We used a machine-learned model to estimate what the named method would give for every value below; these are not calculations or measurements. Some random noise has been added.

Note on a single Ni interstitial held at a complex of one vacancy and four Sb on adjoining lattice sites in germanium (remark: all defects neutral): interstitial trapping energy with ML-estimated HSE06 is 1.97 eV.
The table lists the ML-estimated r2SCAN relaxed work of separation (impurity left on the energetically preferred surface) for rock salt-type ZrC(110) coated with Cu(001), with O impurities at 7.0e14 cm⁻² at the boundary (remark: not checked against measurements) as about 1.64 J/m².
If you need the interfacial segregation energy for B at a site normally held by Si located at the Si(110)/Nb3Rh boundary (remark: an idealized interface), ML-estimated r2SCAN gives -1.4 eV.
Based on ML-estimated r2SCAN+rVV10, the work of separation after relaxation for Pd2Si(10-11) (Fe2P structure) covered first with 3.5 O atoms per square nanometre and then with Ag(111) (remark: this method has passed no lab check, and failed one on pairs that react) is estimated at 1.55 J/m2.
In the ML-estimated r2SCAN description of an extra Cr atom between lattice sites sitting between the Ir (fcc) film and the Si(001) surface (remark: an idealized interface), the bulk-to-interface segregation energy is -2.3 eV.
If ML-estimated r2SCAN is used for the LaSn3/Si(001) interface with interstitial Fe (remark: an idealized interface), the resulting segregation energy per atom (most stable interface position minus a position inside the semiconductor) is -1.76 eV.
The ML-estimated HSE06 value of the neutral-state binding energy for a complex of a single Al atom replacing Si and the Cu-on-Si substitution at nearest-neighbour separation in Si is 0.91 eV.
If you need the interfacial work of separation (both surfaces relaxed, impurity retained by the one that binds it more strongly) for Cd(0001) in contact with baddeleyite-type ZrO2(111) across an interface containing 1.3e15 atoms/cm² of C (remark: this method failed a lab check: a work of adhesion's change between two substrates), ML-estimated r2SCAN+rVV10 gives 0.66 J/m².
The neutral binding energy (referenced to the two isolated neutral defects, positive if pairing is favoured) obtained with ML-estimated HSE06 for substitutional Ba on the Zr site directly beside a vacancy left by a missing Zr atom in monoclinic ZrO2 is about 1.9 eV.
